Machine-learning estimates for possibly hypothetical materials (not simulated directly):

Q: What does ML-DFT-HSE06 give for a (103) slab of TlScSe₂ in #107 (from the bulk band edges)?
A: The E_vac − E_VBM is 4.8 eV.

Q: What does ML-DFT-HSE06 give for a (101̄) slab of Ca₂Y₂Al₄O₁₁ in #8 (from the bulk band edges)?
A: The E_vac − E_VBM is 6.8 eV.